{"compound": "Fe2PdSn", "space_group": "Fm-3m", "method": "ML-DFT (r2SCAN)", "mean phonon frequency [cm-1]": 150}
{"compound": "Ca6Ge2Nd2YZr4", "space_group": "P4/mbm", "method": "ML-DFT (r2SCAN)", "absorption of a small sphere in water (700 to 1350 nm) [μm²/μm³]": 5.6}
{"compound": "Au2InLaMgSr2", "space_group": "Amm2", "method": "ML-DFT (r2SCAN)", "interband ε2 (3 eV)": 6.4}
{"compound": "C2/c Ta2O5(110) on C2/c Ba2ZnO3(010)", "method": "ML-r2SCAN+rVV10", "interface dipole [eV]": 2.7}
{"compound": "MnMo2V", "space_group": "Immm", "method": "ML-DFT (r2SCAN)", "resistivity times mean free path along worst axis [×10⁻¹⁶ Ω m²]": 14}
{"compound": "lanthanum oxyselenide", "space_group": "P6_3/mmc", "method": "ML-DFT (r2SCAN)", "hole density of states mass [m_e]": 3.0}
{"compound": "HfPt6Sn6", "space_group": "P6/mmm", "method": "ML-DFT (r2SCAN)", "hydrostatic bulk modulus [GPa]": 143}
{"compound": "MgPAsS", "space_group": "R3m", "method": "ML-DFT (r2SCAN)", "electron polaron binding [meV]": 16}
{"compound": "R-3m Ca2AsI(0001) on Fm-3m MgO(100)", "method": "ML-r2SCAN+rVV10", "shortest distance across [Å]": 3.4}
{"compound": "AsCu2Se4Sr", "space_group": "P6/mmm", "method": "ML-r2SCAN+rVV10", "width of hyperbolic range [eV]": 0.10}
{"compound": "GeNiO6Sr", "space_group": "P312", "method": "ML-r2SCAN+U", "highest longitudinal phonon frequency at gamma [cm-1]": 724}
{"compound": "Cs2NaO8Ta", "space_group": "I-42m", "method": "ML-DD-r2SCANH with spin-orbit coupling", "excess of the least direct gap over the band gap by DD-r2SCANH [eV]": 0.08}